P6_3/mmc C (0001) contact to Pn-3m SiC2N4 (110); ML-r2SCAN+rVV10 with HSE06 band edges (remark: this method failed a lab check); n-type barrier height 2.25 eV
SrMgF4 (Cmc21), Sc on Mg's site; ML-r2SCAN with HSE06 band edges (remark: further charges may be stable); charge-state transition level (0/-1) referenced to the VBM 8.63 eV
N3PtTi4 (R-3m); ML-r2SCAN; B_0 251 GPa
Dy6Fe2V7 (20-1) (P2/m); ML-r2SCAN; surface energy 1.18 J/m2